Task: estimate the ML-r2SCAN+rVV10 result for triclinic Lu5Y11O24(010) surface [P1] (from the bulk band edges).
Answer: ionization energy 5.02 eV

Task: estimate the ML model of a learned potential result for SiO2-Al2O3-SrO glass (molar ratio 68.7:22.7:8.6).
Answer: mass density ρ_m 2.55 g/cm3

Q: What does ML-r2SCAN give for cubic LiBa4Sb3O12 [Im-3m]?
A: The m_h* is 2.51 mₑ.

Task: estimate the ML-r2SCAN+rVV10 result for amorphous Ge11Se64S25 (remark: a learned potential made the glass).
Answer: formation energy per atom (E_form) 0.00 eV per atom

Task: estimate the ML-r2SCAN and r2SCAN+rVV10 result for rhombohedral ordered SnSe0.5S0.5 [R3m].
Answer: total (electronic + ionic) dielectric constant 22.8

Q: What does ML-r2SCAN give for AuPd on amorphous SiO2 (remark: a learned potential made the glass)?
A: The unrelaxed work of adhesion is 0.18 J/m^2.

Q: What does ML-r2SCAN give for Hf0.92Si0.08O0.8N0.8 glass (remark: a learned potential made the glass)?
A: The ε_s is 23.5.

Q: What does ML-r2SCAN give for the (20-1) surface of Ag2CrV2S6 [C2/m]?
A: The r²SCAN adsorption energy of H is 0.13 eV.